ML estimates for real and hypothetical materials

formula & functional & remark & hole barrier from the first layer into the second [eV] \\
\hline
AlAs0.1875Sb0.8125/Al0.4375Ga0.5625As0.0625Sb0.9375 on In0.75Al0.25As(001) & ML-HSE06 with spin–orbit coupling & this method failed a lab check & -0.4 \\
GaAs0.0625P0.375Sb0.5625/InP on InP(001) & ML-HSE06 with spin–orbit coupling & this method failed a lab check & 0.8 \\
HgMgS (50% Hg)/InAlAs (37.5% In) on GaAs(001) & ML-HSE06 with spin–orbit coupling & this method failed a lab check & -1.2 \\
In0.75Al0.25As/Zn0.625Cd0.375Se on In0.75Al0.25As(001) & ML-HSE06 with spin–orbit coupling & this method failed a lab check & 0.6 \\
InAs0.6875P0.3125/Al0.75Ga0.25Sb on InP(110) & ML-HSE06 with spin–orbit coupling & this method failed a lab check & -0.6 \\
AlGaN (25% Al)/In0.0625Al0.4375Ga0.5N on GaN(10−10) & ML-HSE06 with spin–orbit coupling & this method failed a lab check & 0.1 \\
Al0.125Ga0.875As/In0.25Al0.5625Ga0.1875As0.4375Sb0.5625 on GaP(001) & ML-HSE06 with spin–orbit coupling & this method failed a lab check & -0.7 \\
InAsP (81.25% P)/In0.5Al0.5As0.5625Sb0.4375 on GaSb(001) & ML-HSE06 with spin–orbit coupling & this method failed a lab check & -0.3 \\